Within ML-r²SCAN+rVV10, the (110) facet of Be1 Hg2 S3 in Cmc2_1 is found to have a surface energy per unit area of 0.4 J/m2.
Within ML-r2SCAN, In1 K1 O8 U2 in C2/c is found to have a low-frequency dielectric constant of 14.
As2 Be2 Ge3 Te1 in P4/mnc (temperature: 300) was studied in ML-r²SCAN+rVV10, where its mean κ_lat at 300 K with no phonon–isotope scattering (r2SCAN phonon BTE) equals 36 W/(m·K).
Within ML-r2SCAN, the (210) surface of NaBi4W3Fe4O27 in Pc is found to have a surface energy per unit area of 0.7 J/m2.
Within ML-r²SCAN+U, In1 O6 P1 Sn1 in C2/c (remark: without LO-TO splitting) is found to have a highest-frequency Γ mode without LO–TO splitting of 888 cm^-1.
Gd1 Ir1 Si1 in P4/nmm was studied in ML-r2SCAN, where its plasma frequency equals 3.0 eV.
Within ML-r2SCAN, Ba2Sn(AsO4)2 in R-3m is found to have a CBM effective mass of 0.9 m_0.
Within ML-r²SCAN+rVV10, Pt (111)/ML HfSe2 is found to have an ideal work of separation (unrelaxed) of 1.1 J/m2.
The (010) facet of Ca3 F5 H5 Mg2 in Pca2_1 (from the bulk band edges) was studied in ML-r2SCAN, where its IP equals 5.8 eV.
Within ML-HSE06, an O vacancy in Bi1 O6 Yb3 in R-3 (remark: further charges may be stable) is found to have a (+/0) defect level above the top of the valence band of 2.1 eV.
amorphous Te75Ti25 oxide was studied in ML-r²SCAN+rVV10 (remark: a learned potential made the glass), where its ΔE_form equals -1.6 eV atom⁻¹.
Ca1 Co4 Cr12 Dy3 Ni1 Pd3 in P4mm was studied in ML-r2SCAN, where its mean linear CTE at 300 K equals 12 10⁻⁶/K.